crystal & functional & n-type Schottky barrier height [eV] \\
\hline
CuAu (101) in contact with LaScO3 (010) & ML-r²SCAN+rVV10 with HSE06 band edges & 3.55 \\
Cu3Au (111) in contact with LiF (001) & ML-r²SCAN+rVV10 with HSE06 band edges & 6.42 \\
In(101) on NaCl(110) (rock salt structure) & ML-r²SCAN+rVV10 with HSE06 band edges & 2.55 \\
TiAl (101) in contact with B2O3 (01−11) & ML-r²SCAN+rVV10 with HSE06 band edges & 3.05 \\
Cd (0001) in contact with SrO (110) & ML-r²SCAN+rVV10 with HSE06 band edges & 1.53 \\
Ga (010) in contact with MgO (001) & ML-r²SCAN+rVV10 with HSE06 band edges & 4.43 \\
Re (0001) in contact with ZnF2 (110) & ML-r²SCAN+rVV10 with HSE06 band edges & 1.77 \\
Cu (001) in contact with Li2O (111) & ML-r²SCAN+rVV10 with HSE06 band edges & 4.61 \\
Cu (001) in contact with LaInO3 (100) & ML-r²SCAN+rVV10 with HSE06 band edges & 1.48 \\
TiN (001) in contact with MgTiO3 (10−14) & ML-r²SCAN+rVV10 with HSE06 band edges & 0.65 \\
Cu3Au(111) on ZrO2-ended BaZrO3(001) (cubic perovskite structure) & ML-r²SCAN+rVV10 with HSE06 band edges & 1.85 \\
CuPd (110) in contact with ZrSiO4 (101) & ML-r²SCAN+rVV10 with HSE06 band edges & 3.42 \\
Ti (0001) in contact with CaTiO3 (001) & ML-r²SCAN+rVV10 with HSE06 band edges & -0.03 \\
Sb (0001) in contact with Mg-terminated KMgF3 (001) & ML-r²SCAN+rVV10 with HSE06 band edges & 5.25 \\
Cu3Au (111) in contact with MgWO4 (010) & ML-r²SCAN+rVV10 with HSE06 band edges & 1.06 \\
Zr (0001) in contact with Nb2O5 (111) & ML-r²SCAN+rVV10 with HSE06 band edges & 0.34 \\
Cu3Au (111) in contact with Sc2O3 (110) & ML-r²SCAN+rVV10 with HSE06 band edges & 2.53 \\
Sr (111) in contact with AlF3 (01−12) & ML-r²SCAN+rVV10 with HSE06 band edges & 1.99 \\
Pt (111) in contact with MgSiN2 (010) & ML-r²SCAN+rVV10 with HSE06 band edges & 3.38 \\
Nb(110) on CeO2(111) (fluorite structure) & ML-r²SCAN+rVV10 with HSE06 band edges & 0.67 \\
Os (0001) in contact with α-cristobalite-type SiO2 (111) & ML-r²SCAN+rVV10 with HSE06 band edges & 4.95 \\
La(111) on CaZrO3(001) (orthorhombic perovskite structure) & ML-r²SCAN+rVV10 with HSE06 band edges & 0.82 \\
Ir (111) in contact with MgF2 (110) & ML-r²SCAN+rVV10 with HSE06 band edges & 3.59 \\
Hf (0001) in contact with α-silicon nitride-type Si3N4 (10−10) & ML-r²SCAN+rVV10 with HSE06 band edges & 3.27 \\
Au (111) in contact with LaAlO3 (10−14) & ML-r²SCAN+rVV10 with HSE06 band edges & 2.15 \\
Ni (111) in contact with LaScO3 (100) & ML-r²SCAN+rVV10 with HSE06 band edges & 2.43 \\
CuZn (110) in contact with Li3PO4 (110) & ML-r²SCAN+rVV10 with HSE06 band edges & 4.79 \\
Mo (110) in contact with Ta2O5 (110) & ML-r²SCAN+rVV10 with HSE06 band edges & 0.97 \\
Pd(001) on SrO(001) (rock salt structure) & ML-r²SCAN+rVV10 with HSE06 band edges & 2.67 \\
Al3Sc (111) in contact with rutile-type TiO2 (100) & ML-r²SCAN+rVV10 with HSE06 band edges & 0.28 \\
Rh (001) in contact with Li-terminated LiAlO2 (101) & ML-r²SCAN+rVV10 with HSE06 band edges & 2.84 \\